Q: What does ML-r2SCAN+U shifted to the HSE06 gap give for ordered Sr$_{0.5}$Ca$_{3.5}$Mn$_{3}$SnO$_{12}$ (space group Amm2)?
A: The predicted absorption edge offset above E$_{g}$ is 0.475 eV.

Q: What does ML-r2SCAN shifted to the HSE06 gap give for CaMoO$_{3}$(SO$_{3}$) (space group P$\bar{1}$)?
A: The maximum theoretical PV efficiency for a 0.5-micrometer-thick absorber (direct absorption only) is 14.3 %.

Q: What does ML-HSE06 give for PbSr$_{7}$Be$_{56}$O$_{64}$ (space group Cm)?
A: The predicted E$_{g}$^SOC is 4.34 eV.

Task: estimate the ML-r2SCAN result for Mn16SiC4 (space group C2/m).
Answer: saturation magnetic polarisation J$_{s}$ 0.041 T

Task: estimate the ML-r2SCAN result for FrP$_{3}$S$_{8}$ (space group P$\bar{3}$).
Answer: energy separation between the two highest valence bands 0.060 eV

Q: What does ML-r2SCAN give for ordered CaZrSn$_{0.25}$Ge$_{1.75}$O$_{7}$ (space group P1)?
A: The vibrational Helmholtz free energy at 100 K is 69.0 meV per atom.

Task: estimate the ML-r2SCAN result for MoRh$_{2}$Mg$_{2}$ (space group C2/m).
Answer: elastic constant C$_{13}$ 88 GPa

Q: What does ML-r2SCAN give for Ba$_{6}$Pd$_{5}$Sn (space group Immm)?
A: The Im ε$_{inter}$ at ħω = 3 eV is 9.9.